Machine-learning estimates, not calculations

Task: estimate the surrogate r2SCAN+rVV10 result for tetragonal SnO₂ (101)/α-SnWO₄ (010).
Answer: ideal work of separation 1 J m⁻²

Task: estimate the surrogate r2SCAN+rVV10 result for Pnma NiGe(001) on P4/nmm BiOBr(001) (remark: this method failed a lab check: work of separation).
Answer: ideal work of separation 0.34 J m⁻²

Q: What does surrogate r2SCAN+rVV10 give for Fm-3m Al(110) on P63/mmc ZrNi3(10-11)?
A: The ideal work of separation is 4.54 J m⁻².

Q: What does surrogate r2SCAN+rVV10 give for Fm-3m NiSi2(110) on Pm-3m YPd3(100)?
A: The ideal work of separation is 3.29 J m⁻².

Task: estimate the surrogate r2SCAN+rVV10 result for rhombohedral PtTe (0001)/tetragonal Pr₂O₂Te (101) (remark: this method failed a lab check: work of separation).
Answer: ideal work of separation 0.59 J m⁻²

Q: What does surrogate r2SCAN+rVV10 give for Im-3m Ta(111) on I4/mcm Ir3Si(110)?
A: The ideal work of separation is 6.88 J m⁻².

Task: estimate the surrogate r2SCAN+rVV10 result for rhombohedral Bi (011̄2)/tetragonal TiAlN₂ (001) [rock salt (100)].
Answer: ideal work of separation 1.26 J m⁻²

Task: estimate the surrogate r2SCAN+rVV10 result for rhombohedral LiPb (011̄2)/orthorhombic Pt₂Ge₃ (100).
Answer: ideal work of separation 1.72 J m⁻²

Task: estimate the surrogate r2SCAN+rVV10 result for tetragonal Hf₂Ge (101)/orthorhombic ZrTe₅ (010).
Answer: ideal work of separation 1.15 J m⁻²

Task: estimate the surrogate r2SCAN+rVV10 result for the wurtzite-structured GaN (112̄0)–Ga (010) interface (remark: this method failed its lab check).
Answer: ideal work of separation 1.64 J m⁻²

Task: estimate the surrogate r2SCAN+rVV10 result for Pbcn FeAl3Si2(100) on I41/amd MoB(001).
Answer: ideal work of separation 3.14 J m⁻²

Task: estimate the surrogate r2SCAN+rVV10 result for stannite Cu₂CdSnTe₄ (101)/orthorhombic LiC (101).
Answer: ideal work of separation 0.42 J m⁻²

Q: What does surrogate r2SCAN+rVV10 give for hexagonal Tc (0001)/cubic HfB₁₂ (110)?
A: The ideal work of separation is 5.64 J m⁻².

Task: estimate the surrogate r2SCAN+rVV10 result for Pmmn Ag3Sn(100) on P63/mmc Zr3Al3C5(0001).
Answer: ideal work of separation 2.09 J m⁻²

Q: What does surrogate r2SCAN+rVV10 give for bcc Li (110)/monoclinic Ti₈Se₃ (201̄)?
A: The ideal work of separation is 1.82 J m⁻².

Q: What does surrogate r2SCAN+rVV10 give for hcp Lu (0001)/hexagonal V₂AlC (0001)?
A: The ideal work of separation is 3.74 J m⁻².

Task: estimate the surrogate r2SCAN+rVV10 result for cubic ErSb (100)/hcp Tl (0001).
Answer: ideal work of separation 0.82 J m⁻²

Task: estimate the surrogate r2SCAN+rVV10 result for trigonal Ta₂C (011̄1)/cubic LaPd₃ (110).
Answer: ideal work of separation 3.2 J m⁻²

Task: estimate the surrogate r2SCAN+rVV10 result for Cc Cu2SiSe3(010) on Cc Cu2GeSe3(010).
Answer: ideal work of separation 1.11 J m⁻²

Task: estimate the surrogate r2SCAN+rVV10 result for cubic ZnSe (110)/orthorhombic PdF₄ (110).
Answer: ideal work of separation 1.6 J m⁻²

Task: estimate the surrogate r2SCAN+rVV10 result for B2 VTc (111)/orthorhombic Ag₂GeS₃ (100) (remark: this method failed a lab check: work of separation).
Answer: ideal work of separation 2.54 J m⁻²

Task: estimate the surrogate r2SCAN+rVV10 result for L10 MnPt (110)/cubic Li₂AgSb (110) (remark: this method failed a lab check: work of separation).
Answer: ideal work of separation 2.2 J m⁻²

Q: What does surrogate r2SCAN+rVV10 give for L12 VIr₃ (111)/cubic Fe (111)?
A: The ideal work of separation is 4.35 J m⁻².

Q: What does surrogate r2SCAN+rVV10 give for monoclinic ScAl₃N₄ (010) [wurtzite (11-20)]/orthorhombic Ca₂SnO₄ (010)?
A: The ideal work of separation is 1.76 J m⁻².